Properties predicted by machine learning

amorphous Si96Ca4 oxynitride with 28% N by ML-r2SCAN+rVV10 (remark: a learned potential made the glass) -> ρ 2.52 g/cm³
interface of NaTaxSb1−xO3 (x = 0.25) with NaSbO3, coherently strained to (001)-oriented SrTiO3 by an ML model of a dielectric-dependent hybrid with spin–orbit coupling (remark: this method failed a lab check) -> conduction-band offset (NaSbO3 minus NaTa0.25Sb0.75O3) -1.17 eV
rhombohedral FeCrF6 (11-20) surface (space group R-3m, No. 166) by ML-r2SCAN+U -> ionization energy 8.48 eV
a-Si-B-H (16 at.% B and 9 at.% H, balance Si, mass density 2.249 g cm⁻³) by ML-r2SCAN+rVV10 (remark: a learned potential made the glass) -> Young's modulus E 113 GPa
hexagonal Sr3Al2Fe19B3 (10-11) surface (space group P6/mmm, No. 191) by ML-r2SCAN -> specific surface energy 1.64 J m⁻²
tetragonal Li2HgGeTe4 (space group I-42m, No. 121) by ML-r2SCAN -> estimated bandgap 0.69 eV
tetragonal dichromium boride (100) surface by ML-BEEF-vdW, on RPBE's structures -> adsorption energy ΔE_H calculated with the BEEF-vdW functional -0.88 eV
Fm-3m RbBr(100) on P63mc InN(10-10) by ML-r2SCAN+rVV10 with HSE06 band edges -> valence-band offset (RbBr minus InN) -2.11 eV
MnH20C16N8O9 (space group P21/c) by ML-r2SCAN+rVV10 -> bulk modulus 21.8 GPa
tetragonal BaAg2GeS4 (111) surface (space group I-42m, No. 121) by ML-r2SCAN+rVV10 -> ionization energy 4.64 eV
GeAs2S4 (space group R-3m), (0001) surface by ML-r2SCAN+U+rVV10 -> ionization energy 5.83 eV
hexagonal rhenium (Re) (space group P63/mmc, No. 194), dilute Rh impurity by ML-r2SCAN -> ΔH_sol (elemental solute reference) -0.47 eV
Ba2Ga3Sn (space group P3m1) by ML-r2SCAN -> estimated bandgap 0.00 eV
Al (001) bonded to TiN (110) by ML-r2SCAN+rVV10 (remark: this method failed a lab check) -> W_sep 2.63 J m⁻²
C20H15MnO (space group P-1) by ML-r2SCAN+rVV10 -> valence-band hole effective mass 25.7 m₀
orthorhombic Ag2GeS3 (space group Imm2, No. 44) by ML-HSE06 -> estimated bandgap 0.61 eV